Surrogate-model predictions

Q: What does surrogate r²SCAN+rVV10 give for a film of LaSb (100) on AlB2-type YSi2 (10-10)?
A: The separation work is 1.06 J/m2.

Task: estimate the surrogate r²SCAN+rVV10 result for F-43m AlSb(110) on Ama2 Sr2SnS4(100).
Answer: separation work 0.56 J/m2

Task: estimate the surrogate r²SCAN+rVV10 result for a film of Li (100) on ScAlO3 (100) (remark: this method failed a lab check: work of separation).
Answer: separation work 1.38 J/m2

Task: estimate the surrogate r²SCAN+rVV10 result for a film of TaP (001) on Sr2Ru3O10 (100).
Answer: separation work 4.18 J/m2

Task: estimate the surrogate r²SCAN+rVV10 result for a film of LaPt2 (110) on K (110).
Answer: separation work 0.87 J/m2

Task: estimate the surrogate r²SCAN+rVV10 result for a film of Ru4Si3 (001) on YGe3 (001).
Answer: separation work 2.79 J/m2

Task: estimate the surrogate r²SCAN+rVV10 result for Cmcm TiSi2(001) on P312 SrGeTeO6(11-20) (remark: this method failed a lab check: work of separation).
Answer: separation work 2.27 J/m2

Q: What does surrogate r²SCAN+rVV10 give for a film of DyH2 (111) on Ti8C5 (0001)?
A: The separation work is 2.85 J/m2.

Task: estimate the surrogate r²SCAN+rVV10 result for Sr (001) deposited on YF3 (010) (remark: this method failed a lab check: a work of adhesion's change between two substrates).
Answer: ideal work of separation (W_sep) 0.48 J/m2

Q: What does surrogate r²SCAN+rVV10 give for a film of V3Ge (110) on Ca3AsN (100) (remark: this method failed a lab check: work of separation)?
A: The separation work is 2.64 J/m2.

Task: estimate the surrogate r²SCAN+rVV10 result for a film of Fe2B (001) on La2SiO5 (100) (remark: this method failed a lab check: work of separation).
Answer: separation work 1.3 J/m2

Q: What does surrogate r²SCAN+rVV10 give for a film of Rb2HgO2 (001) on Cu2GeS3 (010)?
A: The separation work is 0.26 J/m2.

Q: What does surrogate r²SCAN+rVV10 give for a film of CuAl (10-1) on ScNi2 (111)?
A: The separation work is 3.71 J/m2.

Task: estimate the surrogate r²SCAN+rVV10 result for a film of Co2AlSi2 (0001) on Y2Si2O7 (110) (remark: this method failed a lab check: work of separation).
Answer: separation work 1.08 J/m2

Task: estimate the surrogate r²SCAN+rVV10 result for a film of ZrTe3 (001) on NaBr (100) (remark: this method failed a lab check: work of separation).
Answer: separation work 0.19 J/m2

Task: estimate the surrogate r²SCAN+rVV10 result for I4/mcm CuAl2(101) on P63/mmc Pt2Si3(10-10).
Answer: separation work 2.27 J/m2